Approximate values from a learned model for materials that may not exist.

## GdFeNi₃Ru (space group Pm3̄m, #221)
ML-r²SCAN results
vm: 2.82 km/s